Estimated by a model fitted to DFT

bcc Mo (110) grown on bcc Cr (110)
functional: surrogate r2SCAN+rVV10
ideal work of separation: 4.66 J/m^2

cubic Mo3Ga (100) grown on hexagonal Mn5Ge3 (10-10)
functional: surrogate r2SCAN+rVV10
ideal work of separation: 3.56 J/m^2